Estimates for ideal, clean interfaces

Q: What does ML-estimated r²SCAN+rVV10 give for a FeCo(110) [Pm-3m]/Nb3Ge(100) [Pm-3n] junction?
A: The interface separation energy is 4.1 J m-2.

Task: estimate the ML-estimated r²SCAN+rVV10 result for I4/m Ti5Se4(110) on Fm-3m RbBr(100) (remark: this method failed a lab check: work of separation).
Answer: interface separation energy 0.3 J m-2

Task: estimate the ML-estimated r²SCAN+rVV10 result for a Zr(10-10) [P63/mmc]/BaSiF6(11-20) [R-3m] junction (remark: this method failed a lab check: work of separation).
Answer: interface separation energy 0.7 J m-2

Q: What does ML-estimated r²SCAN+rVV10 give for a TaB2(10-12) [P6/mmm]/ZnP2(001) [P43212] junction (remark: this method failed a lab check: work of separation)?
A: The interface separation energy is 2 J m-2.

Q: What does ML-estimated r²SCAN+rVV10 give for a TiS2(0001) [P-3m1]/Ga2O3(10-11) [R-3c] junction?
A: The interface separation energy is 0.3 J m-2.

Q: What does ML-estimated r²SCAN+rVV10 give for a CuAu(001) [P4/mmm]/Ge2Sb2Te5(0001) [P-3m1] junction (remark: this method failed a lab check: work of separation)?
A: The interface separation energy is 1.4 J m-2.

Q: What does ML-estimated r²SCAN+rVV10 give for a TlErS2(0001) [R-3m]/YCuS2(001) [Pnma] junction?
A: The interface separation energy is 0.5 J m-2.

Q: What does ML-estimated r²SCAN+rVV10 give for a LiTl(111) [Pm-3m]/OsP2(010) [Pnnm] junction (remark: this method failed a lab check: work of separation)?
A: The interface separation energy is 1.8 J m-2.

Task: estimate the ML-estimated r²SCAN+rVV10 result for Cmcm Hf3AlN(021) on Pm-3m LaMg(110).
Answer: interface separation energy 2.5 J m-2

Q: What does ML-estimated r²SCAN+rVV10 give for a HgIn(10-14) [R-3m]/CsAu(100) [Pm-3m] junction (remark: this method failed a lab check: work of separation)?
A: The interface separation energy is 1.1 J m-2.

Q: What does ML-estimated r²SCAN+rVV10 give for I4/mcm Zr2Ni(211) on Pm-3m Po(100)?
A: The interface separation energy is 2.7 J m-2.

Q: What does ML-estimated r²SCAN+rVV10 give for an YH2(110) [Fm-3m]/RbIO3(11-20) [R3m] junction (remark: this method failed a lab check: work of separation)?
A: The interface separation energy is 2.4 J m-2.

Task: estimate the ML-estimated r²SCAN+rVV10 result for a TaSe3(001) [P21/m]/Os(0001) [P63/mmc] junction.
Answer: interface separation energy 2 J m-2

Task: estimate the ML-estimated r²SCAN+rVV10 result for a VB2(10-12) [P6/mmm]/Ti4O5(001) [I4/m] junction.
Answer: interface separation energy 3 J m-2

Q: What does ML-estimated r²SCAN+rVV10 give for Ta(110) on N-ended TaN(0001) (tungsten carbide structure) (remark: this method has passed no lab check, and failed one on pairs that react)?
A: The work of interfacial separation per unit area is 6.6 J m-2.

Task: estimate the ML-estimated r²SCAN+rVV10 result for a CsCl(110) [Pm-3m]/Mg2Sn(110) [Fm-3m] junction.
Answer: interface separation energy 0.4 J m-2